{"formula": "Sn2O(SO4)", "sg": "P-421c", "case": "F on O's site, in the growth that favours it most", "xc": "ML-r²SCAN with HSE06 band edges", "remark": "further charges may be stable", "formation energy with Fermi level at valence band top (charge 0) [eV]": 1.3}
{"formula": "ScCrPd6", "sg": "P4/mmm", "xc": "ML-r²SCAN", "Poisson ratio": 0.33}